Estimates for ideal, clean interfaces

According to surrogate r2SCAN+rVV10, the Pb(100)/Ir₃Ge₇(100) interface has a W_sep of 1.4 J/m2.
According to surrogate r2SCAN+rVV10, the ScTe(101̄0)/Pt(110) interface has a W_sep of 2.7 J/m2.
According to surrogate r2SCAN+rVV10, the Ni₂Si(001)/Bi₁₂GeO₂₀(110) interface (remark: this method failed a lab check: work of separation) has a W_sep of 1.2 J/m2.
According to surrogate r2SCAN+rVV10, F-43m BP(100) on P212121 Ag2SiO3(001) has a W_sep of 3 J/m2.
According to surrogate r2SCAN+rVV10, Fdd2 Y3Ge5(010) on Fm-3m LiI(111) (remark: this method failed a lab check: work of separation) has a W_sep of 0.6 J/m2.
According to surrogate r2SCAN+rVV10, the PtIn₂(111)/PtO₂(100) interface (remark: this method failed a lab check: work of separation) has a W_sep of 2.4 J/m2.
According to surrogate r2SCAN+rVV10, Cmcm NbB(111) on Im-3m Cr(100) has a W_sep of 3.6 J/m2.
At the surrogate r2SCAN+rVV10 level, I-42d CuBS2(101) on Fm-3m RbBr(110) shows a W_sep of 0.5 J/m2.